Q: What does ML-r²SCAN+rVV10 give for Ta2VN5 (P21/c)?
A: The isotopically pure average lattice thermal conductivity at 300 K (r2SCAN, BTE) is 7.7 W/m·K.

Task: estimate the ML-hybrid DFT (HSE06) result for RhAlO2 (P41212).
Answer: predicted band gap 0.47 eV

Q: What does ML-r²SCAN+rVV10 give for the MgB2(10−11) (aluminium diboride type)–Al3Sc(111) interface (remark: this method failed a lab check)?
A: The interface separation energy is 2.33 J/m^2.

Task: estimate the ML-DFT (r2SCAN) result for Cu2 Ge1 S3 Te1 Zn1 (Cm, No. 8).
Answer: effective mass of electrons 0.182 mₑ

Task: estimate the ML-r²SCAN+rVV10 with HSE06 band edges result for R-3m Ba3V2O8(0001) on Pnma BaCu2Se2(001).
Answer: valence band offset (Ba3V2O8 relative to BaCu2Se2) -3.08 eV

Q: What does ML-r²SCAN+U and HSE06 give for RbVF3 (Pm-3m)?
A: The total (electronic + ionic) dielectric constant is 5.67.

Q: What does ML-DFT (r2SCAN) give for Au6 Sb1 Sn1 (Pm-3, No. 200)?
A: The plasma frequency is 4.99 eV.

Task: estimate the ML-r²SCAN+rVV10 result for I-42d AgInSe2(110) on Pnma Ni2Si(100) (remark: this method failed a lab check).
Answer: work of separation per unit area 1.75 J/m^2

Task: estimate the ML-DFT-PBEsol result for Ni5SiB (P4/mmm).
Answer: shear elastic modulus 98 GPa

Q: What does ML-r²SCAN+U+rVV10 give for Na2AgPuBr6 (C2/m)?
A: The effective mass of electrons is 29 mₑ.

Q: What does ML-r²SCAN+rVV10 give for a Hf2 N4 Si1(001) slab (C2/m, No. 12)?
A: The IP is 5.99 eV.

Q: What does ML-r²SCAN+U give for F4 Li1 Mn1 (C2/m, No. 12)?
A: The heat of formation is -2.94 eV per atom.

Task: estimate the ML-HSE06 + SOC result for In0.1875Al0.1875Ga0.625As0.5Sb0.5/In0.3125Al0.6875As0.8125P0.1875 grown on GaAs(001) (remark: this method failed a lab check).
Answer: conduction band offset (In0.3125Al0.6875As0.8125P0.1875 relative to In0.1875Al0.1875Ga0.625As0.5Sb0.5) 0.00 eV

Q: What does ML-DFT (r2SCAN) give for Bi2 O9 S3 (I4/mmm, No. 139)?
A: The effective mass of holes is 2.57 mₑ.

Task: estimate the ML-DFT (r2SCAN) result for Al2Zn7Ag8Au3 (P1).
Answer: predicted band gap 0.00 eV

Q: What does ML-DFT (r2SCAN) give for WIr on an Al2O3 substrate (remark: a learned potential made the glass; this method failed a lab check)?
A: The effective work function (EWF) is 4.50 eV.

Task: estimate the ML-r²SCAN, quasi-harmonic to first order result for ZnTa4O9 (Pmna).
Answer: mean linear thermal expansion coefficient at 300 K from r2SCAN 4.0 10⁻⁶/K

Task: estimate the ML-hybrid DFT (HSE06) result for a K4 O5 P2(011) slab (P2_1/c, No. 14) (from the bulk band edges).
Answer: IP 3.89 eV

Q: What does ML-DFT (r2SCAN) give for glassy Si52B44C4 (at.%) (remark: a learned potential made the glass)?
A: The formation energy E_f is 0.23 eV per atom.

Q: What does ML-r²SCAN and r²SCAN+rVV10 give for Mg4Be3CdTe8 (P21/m)?
A: The total (electronic + ionic) dielectric constant is 8.6.

Q: What does ML-r²SCAN+rVV10 give for K2Sb2SeTe3 (P-1)?
A: The predicted band gap is 1.02 eV.

Q: What does ML-DFT (r2SCAN) give for an Ag15 Sb1 Se6 Te7(010) slab (Pmn2_1, No. 31) (from the bulk band edges)?
A: The IP is 5.26 eV.

Q: What does ML-DFT (r2SCAN) give for In3 S8 Sn1 Tl2 V1 (P6_3/m, No. 176)?
A: The predicted band gap is 0.78 eV.

Q: What does ML-GW (G0W0@r²SCAN) give for ordered Sn0.875Si0.125O2 (Immm, No. 71)?
A: The predicted band gap is 3.57 eV.